Surrogate-model predictions

trigonal Ta$_2$C(10$\bar{1}$0)/B1 ThSe(100); ML-r2SCAN+rVV10; interfacial work of separation 3.42 J m⁻²
orthorhombic AuSn$_4$(010)/tetragonal Mn$_2$Au(001); ML-r2SCAN+rVV10; interfacial work of separation 2.53 J m⁻²
body-centered cubic Na(110)/Cu3Au-type VIr$_3$(100); ML-r2SCAN+rVV10; interfacial work of separation 1.83 J m⁻²
cubic SrSe(100)/TiO$_2$(100) [P4$_2$/mnm]; ML-r2SCAN+rVV10; interfacial work of separation 0.72 J m⁻²
Fm-3m NaCl(100) on Fm-3m SrS(100); ML-r2SCAN+rVV10; interfacial work of separation 0.31 J m⁻²
I4/mcm W2B(101) on Fd-3m LaRu2(100); ML-r2SCAN+rVV10; interfacial work of separation 4.35 J m⁻²
C2/m Nb2Se(100) on R-3c IrF3(10-11); ML-r2SCAN+rVV10 (remark: this method failed a lab check: work of separation); interfacial work of separation 2.48 J m⁻²
orthorhombic CuSbS$_2$(001)/β-BaCu$_4$S$_3$(011); ML-r2SCAN+rVV10; interfacial work of separation 0.71 J m⁻²
tetragonal V$_3$B$_2$(110)/hexagonal MoP(0001); ML-r2SCAN+rVV10; interfacial work of separation 5.65 J m⁻²
P63/mmc Ti(10-11) on P63/mmc Re(10-11); ML-r2SCAN+rVV10; interfacial work of separation 5.85 J m⁻²
P-3m1 PtTe2(0001) on P6/mmm TaB2(0001); ML-r2SCAN+rVV10; interfacial work of separation 2.05 J m⁻²
rhombohedral CaPtF$_6$(01$\bar{1}$2)/tetragonal Ba$_2$TiSi$_2$O$_8$(110); ML-r2SCAN+rVV10; interfacial work of separation 0.93 J m⁻²
cubic ThN(100)/tetragonal Li$_2$CN$_2$(101); ML-r2SCAN+rVV10 (remark: this method failed a lab check: work of separation); interfacial work of separation 0.86 J m⁻²
TiAl(101) on top of PbF$_2$(111); ML-r2SCAN+rVV10 (remark: this method failed a lab check: a work of adhesion's change between two substrates); interfacial work of separation 1.32 J m⁻²
L12 Ni$_3$Si(100)/hexagonal Pd$_2$Ge(10$\bar{1}$0); ML-r2SCAN+rVV10; interfacial work of separation 4.07 J m⁻²
cubic HoTl(100)/cubic Yb(111); ML-r2SCAN+rVV10; interfacial work of separation 2 J m⁻²
Tl(0001) on RuO2(100) (rutile structure); ML-r2SCAN+rVV10 (remark: this method has passed no lab check, and failed one on pairs that react); interfacial work of separation 1.15 J m⁻²
I4/mcm V5Si3(110) on Pa-3 MgSe2(110); ML-r2SCAN+rVV10 (remark: this method failed a lab check: work of separation); interfacial work of separation 2.78 J m⁻²
L12 ScRh$_3$(100)/orthorhombic perovskite BaTiO$_3$(010); ML-r2SCAN+rVV10 (remark: this method failed a lab check: work of separation); interfacial work of separation 1.62 J m⁻²
hexagonal TaSi$_2$(0001)/413 MAX phase AlTi$_4$N$_3$(0001); ML-r2SCAN+rVV10; interfacial work of separation 5.18 J m⁻²
tetragonal BaS$_3$(100)/hexagonal GaN(10$\bar{1}$0); ML-r2SCAN+rVV10; interfacial work of separation 0.74 J m⁻²
Cmce Ga(100) on P-3m1 Ta2C(01-11); ML-r2SCAN+rVV10; interfacial work of separation 2.65 J m⁻²
hexagonal Mo$_2$GaC(0001)/monoclinic Ni$_3$Sn$_4$(100); ML-r2SCAN+rVV10; interfacial work of separation 3.82 J m⁻²
Pm-3m LaPb3(100) on Pm-3n W(110); ML-r2SCAN+rVV10; interfacial work of separation 2.74 J m⁻²
hexagonal close-packed Os(0001)/zircon-type ThSiO$_4$(100); ML-r2SCAN+rVV10 (remark: this method failed a lab check: work of separation); interfacial work of separation 1.41 J m⁻²
cubic ThN(111)/Fe2P-type Pd$_2$Si(0001); ML-r2SCAN+rVV10; interfacial work of separation 4.25 J m⁻²
B1 LaBi(100)/PbFCl-type LaSF(001); ML-r2SCAN+rVV10 (remark: this method failed a lab check: work of separation); interfacial work of separation 0.55 J m⁻²
α-Co$_2$Si(001)/tetragonal Ba$_2$Nb$_5$O$_9$(001); ML-r2SCAN+rVV10; interfacial work of separation 1.76 J m⁻²
face-centered cubic Pt(110)/orthorhombic YCrO$_3$(001); ML-r2SCAN+rVV10 (remark: this method failed a lab check: work of separation); interfacial work of separation 2.23 J m⁻²
cubic NbO(100)/full-Heusler Co$_2$MnSn(100); ML-r2SCAN+rVV10; interfacial work of separation 5.16 J m⁻²
Pnma Fe3C(010) on Cmcm InPO4(010); ML-r2SCAN+rVV10 (remark: this method failed a lab check: work of separation); interfacial work of separation 1.88 J m⁻²
Ibam SiS2(010) on Pm-3m Mg3NF3(100); ML-r2SCAN+rVV10; interfacial work of separation 0.27 J m⁻²